README: all listed values are machine-learned estimates of what the stated method would give and should not be cited as calculations or measurements. Some random noise has been added.

Method: estimated HSE06; property: defect-pair binding energy; structure: Si with substitutional P on the Si site sitting right next to an interstitial Mo atom (remark: all defects neutral); value: 0.6 eV.
Estimated HSE06 pair binding energy (neutral charge states, negative if unbound) for the nearest-neighbour configuration of Ti substituting for Ge and H on the Ge sublattice in germanium: 1.4 eV.
The value we adopt for the estimated HSE06 defect binding energy (pair and separate parts all uncharged, positive means bound) of an extra Sc atom between lattice sites immediately neighbouring a single Bi atom replacing Si in SiGe, ordered as zinc blende (the real alloy is random) is 0.2 eV.
The estimated HSE06 prediction for the defect-defect binding energy of the Zr interstitial adjacent to the Ni interstitial in silicon (remark: all defects neutral) is 1.2 eV.
The entry for the C interstitial directly beside Be on the Ge sublattice in SiGe records the estimated HSE06 pair dissociation energy (energy needed to split the neutral pair into isolated neutral defects) as 2.28 eV.
